Approximate values from a learned model (not calculations):

ML-r2SCAN run on KLiMgO2 (space group C2/m) finished: estimated direct band gap = 4.1 eV